Surrogate-model predictions

Compound; Symmetry; System; Functional; Result
HfO₂; Pca2₁, no. 29; Sr-Cu pair (Sr_{Hf}–Cu_{Hf}); ML-predicted HSE; binding energy (positive if they attract) (Cu_Hf(-2) + Sr_Hf(-2) → Cu_Hf–Sr_Hf(-4)) -0.09 eV
α-quartz SiO₂; -; H-P pair (Hᵢ–P_{Si}); surrogate HSE; binding energy (positive if they attract) (Fermi level at the valence band's top) -1.18 eV
monoclinic ZrO2; P21/c; Ta on Zr's site next to interstitial C; surrogate HSE; binding energy (positive if they attract) (Ta_Zr(+1) + C_i(-2) → Ta_Zr–C_i(-1)) 0.95 eV
α-Al₂O₃; R3̄c, no. 167; vacancy-I pair (Va_{O}–I_{O}); estimated HSE; binding energy (positive if they attract) (I_O(-1) + v_O(0) → I_O–v_O(-1)) 2.36 eV
4H-SiC; P63mc; vacancy of C next to interstitial Mn; surrogate HSE; binding energy (positive if they attract) (v_C(0) + Mn_i(0) → v_C–Mn_i(0)) 3.48 eV